Properties predicted by machine learning for materials that may not exist (not simulated directly)

SrNdNiCu in Amm2 by ML-r2SCAN -> resistivity times mean free path along worst axis 25.2 ×10⁻¹⁶ Ω m²
Ta2AlPb in P63/mmc by ML-r2SCAN -> width of hyperbolic range 0.000 eV
BaCuIn2 in #63, neutral copper vacancy (V_Cu), μ_Cu at the Cu-rich limit by ML-r2SCAN -> change of net moment 0.00 μB
C12H12CsPa3O5 in #2 by ML-r2SCAN+rVV10 -> universal anisotropy index 3.4
TlCrGeO4 in #227 by ML-r2SCAN shifted to the HSE06 gap -> onset of direct absorption at 10 per μm 4.25 eV
SrMg2B2N4 in P3m1 by ML-r2SCAN -> electron Frohlich coupling 1.57
Sc4ZrCu in #123 by ML-r2SCAN -> reflectance (450 nm) 43.8 %
Mg6AlVO8 in #123 by ML-r2SCAN+U -> elastic constant (C44) 141.2 GPa
YCu4As2 in #136 by ML-r2SCAN -> absorption of a small sphere in water (700 to 1350 nm) 6.08 μm²/μm³
Sc2AgZn3Ge4 in #115 by ML-r2SCAN -> states at the Fermi level 0.239 per eV per atom
BaSr15Mg5GaCu in #8 by ML-r2SCAN -> interband ε2 (5 eV) 1.89
Ag3HBrCl3 in #36 by ML-r2SCAN+rVV10 shifted to the HSE06 gap -> birefringence at long wavelengths 0.123